Surrogate-model predictions (not first-principles results)

Crystal & Space group & System & Method & Remark & Result \\
\hline
VSe$_2$ contact to ML h-BN & - & - & ML-r2SCAN+rVV10 with HSE06 band edges & this method failed a lab check & electron barrier 3.90 eV \\
La$_8$Y$_6$Ga$_6$C$_{13}$ (lanthanum yttrium gallium carbide) & P6$_3$/mmc & neutral Ga vacancy (V$_\text{Ga}$), Ga-rich regime & ML-r2SCAN & - & formation energy 1.49 eV \\
Ti$_3$Mn$_3$Si$_5$ (titanium manganese silicide) & C2/m & (100) surface plane & an ML model of the study of adsorption in HSE06 (starting from r2SCAN's structures) & - & adsorption energy of H2O by HSE06 -0.95 eV \\
K$_2$IrAgH$_6$ (potassium iridium silver hydride) & P$\bar{3}$m1 & (10$\bar{1}$2) surface plane, from the bulk band edges & ML-r2SCAN & - & ionization potential 4.81 eV \\